Neural-network predictions for known or invented materials (not first-principles results):

When the Ir(111)/Sn-terminated CaSnO3(010) interface is calculated with ML-r²SCAN+rVV10 with HSE06 band edges, the n-type barrier height is 1.80 eV. When the Be(0001)/BaO(001) interface is calculated with ML-r²SCAN+rVV10 with HSE06 band edges, the n-type barrier height is 2.51 eV. When Ag(001) on CaZrO3(001) (orthorhombic perovskite structure) is calculated with ML-r²SCAN+rVV10 with HSE06 band edges, the n-type barrier height is 2.01 eV. We ran ML-r²SCAN+rVV10 with HSE06 band edges on the Fe(110)/Sc2Si2O7(110) interface and found that its n-type barrier height is 1.82 eV. We ran ML-r²SCAN+rVV10 with HSE06 band edges on the V(110)/AlPO4(10−12) interface and found that its n-type barrier height is 2.77 eV. We ran ML-r²SCAN+rVV10 with HSE06 band edges on the Os(0001)/CaCO3(10−14) interface and found that its n-type barrier height is 3.86 eV. When V(110) on Nb2O5(111) (B-type pentoxide structure) is calculated with ML-r²SCAN+rVV10 with HSE06 band edges, the n-type barrier height is 0.27 eV. We ran ML-r²SCAN+rVV10 with HSE06 band edges on the Mo(110)/MgGa2O4(001) interface and found that its n-type barrier height is 1.12 eV. When the Sb(0001)/ZnF2(110) interface is calculated with ML-r²SCAN+rVV10 with HSE06 band edges, the n-type barrier height is 0.85 eV. When Ni(001) on La-ended La2SiO5(010) (X1 oxyorthosilicate structure) is calculated with ML-r²SCAN+rVV10 with HSE06 band edges, the n-type barrier height is 2.45 eV. When the Cu3Au(111)/YAlO3(001) interface is calculated with ML-r²SCAN+rVV10 with HSE06 band edges, the n-type barrier height is 3.69 eV. We ran ML-r²SCAN+rVV10 with HSE06 band edges on the Mo(110)/CeO2(110) interface and found that its n-type barrier height is 0.57 eV. We ran ML-r²SCAN+rVV10 with HSE06 band edges on the Co(0001)/corundum-structured In2O3(0001) interface and found that its n-type barrier height is -0.25 eV. When the TiN(001)/SrMoO4(001) interface is calculated with ML-r²SCAN+rVV10 with HSE06 band edges, the n-type barrier height is 0.44 eV. We ran ML-r²SCAN+rVV10 with HSE06 band edges on the Tl(0001)/Zr-terminated SrZrO3(101) interface and found that its n-type barrier height is 1.77 eV. When the Re(0001)/SnO2(101) interface is calculated with ML-r²SCAN+rVV10 with HSE06 band edges, the n-type barrier height is -0.03 eV. When the Cu3Au(111)/tetragonal zirconia-structured ZrO2(001) interface is calculated with ML-r²SCAN+rVV10 with HSE06 band edges, the n-type barrier height is 1.23 eV. When the Sn(100)/Bi2O3(010) interface is calculated with ML-r²SCAN+rVV10 with HSE06 band edges, the n-type barrier height is 1.03 eV. When the Pt3Sn(111)/Ti-terminated CaTiO3(010) interface is calculated with ML-r²SCAN+rVV10 with HSE06 band edges, the n-type barrier height is 0.89 eV. When the K(110)/polar orthorhombic hafnia-structured HfO2(100) interface is calculated with ML-r²SCAN+rVV10 with HSE06 band edges, the n-type barrier height is 1.02 eV. We ran ML-r²SCAN+rVV10 with HSE06 band edges on Ag(001) on KBr(110) (rock salt structure) and found that its n-type barrier height is 2.16 eV. When the Rh(111)/CeO2(110) interface is calculated with ML-r²SCAN+rVV10 with HSE06 band edges, the n-type barrier height is 1.01 eV. When the Au(111)/LiGaO2(010) interface is calculated with ML-r²SCAN+rVV10 with HSE06 band edges, the n-type barrier height is 2.28 eV. When the Al(001)/ZnTiO3(10−14) interface is calculated with ML-r²SCAN+rVV10 with HSE06 band edges, the n-type barrier height is 0.83 eV. When Cr(110) on Zr-ended CaZrO3(010) (orthorhombic perovskite structure) is calculated with ML-r²SCAN+rVV10 with HSE06 band edges, the n-type barrier height is 1.64 eV. We ran ML-r²SCAN+rVV10 with HSE06 band edges on the Os(0001)/BaO-terminated BaZrO3(001) interface and found that its n-type barrier height is 2.42 eV. When the CuPd(110)/MgAl2O4(001) interface is calculated with ML-r²SCAN+rVV10 with HSE06 band edges, the n-type barrier height is 3.58 eV. When the Re(0001)/Na2O(110) interface is calculated with ML-r²SCAN+rVV10 with HSE06 band edges, the n-type barrier height is 0.40 eV. We ran ML-r²SCAN+rVV10 with HSE06 band edges on CuAu(101) on HfO2(111) (baddeleyite structure) and found that its n-type barrier height is 2.04 eV. When the Pb(111)/rutile-structured GeO2(110) interface is calculated with ML-r²SCAN+rVV10 with HSE06 band edges, the n-type barrier height is 0.34 eV. We ran ML-r²SCAN+rVV10 with HSE06 band edges on the V(110)/corundum-structured Ga2O3(0001) interface and found that its n-type barrier height is 0.53 eV. We ran ML-r²SCAN+rVV10 with HSE06 band edges on the Mo(110)/MgO(110) interface and found that its n-type barrier height is 2.58 eV.